These calculated values have been blurred a little, so none is exact.

For the Ev(SnS) - Ev(LaOBr) of 1L-LaOBr/1L-SnS (remark: this method failed a lab check: barrier for holes), approximate r²SCAN+rVV10 with HSE06 band edges yields about 3.02 eV.
Estimated Ev(PtSe2) - Ev(ZrSSe) for 1L-ZrSSe/1L-PtSe2 (remark: this method failed a lab check: barrier for holes) (approximate r²SCAN+rVV10 with HSE06 band edges): 0.5 eV.
Based on approximate r²SCAN+rVV10 with HSE06 band edges, the Ev(MgI2) - Ev(AlOCl) for 1L-AlOCl/1L-MgI2 (remark: this method failed a lab check: barrier for holes) is estimated at about 2.19 eV.
The approximate r²SCAN+rVV10 with HSE06 band edges data give the Ev(HfSe2) - Ev(MoTeS) for 1L-MoTeS/1L-HfSe2 (remark: this method failed a lab check: barrier for holes) as 0.65 eV.
For 1L-PtSSe/1L-MoS2 (remark: this method failed a lab check: barrier for holes), we find the approximate r²SCAN+rVV10 with HSE06 band edges Ev(MoS2) - Ev(PtSSe) to be about -0.73 eV.
In the case of 1L-PtSSe/1L-BiTeCl (remark: this method failed a lab check: barrier for holes), the Ev(BiTeCl) - Ev(PtSSe) from approximate r²SCAN+rVV10 with HSE06 band edges is about -1.40 eV.
Method: approximate r²SCAN+rVV10 with HSE06 band edges; property: Ev(MoSeTe) - Ev(MoTe2); structure: 1L-MoTe2/1L-MoSeTe (remark: this method failed a lab check: barrier for holes); value: -0.3 eV.
If you need the Ev(Sb2Te2Se) - Ev(HgI2) for 1L-HgI2/1L-Sb2Te2Se (remark: this method failed a lab check: barrier for holes), approximate r²SCAN+rVV10 with HSE06 band edges gives about 0.95 eV.
The approximate r²SCAN+rVV10 with HSE06 band edges result for the Ev(PdSe2) - Ev(HfS2) of 1L-HfS2/1L-PdSe2 (remark: this method failed a lab check: barrier for holes) is 1.17 eV.
Approximate r²SCAN+rVV10 with HSE06 band edges | 1L-BiBrTe/1L-MoTeSe (remark: this method failed a lab check: barrier for holes) | Ev(MoTeSe) - Ev(BiBrTe) | about 0.3 eV
The approximate r²SCAN+rVV10 with HSE06 band edges value of the Ev(WSe2) - Ev(CF) for 1L-CF/1L-WSe2 (remark: this method failed a lab check: barrier for holes) is 3.7 eV.
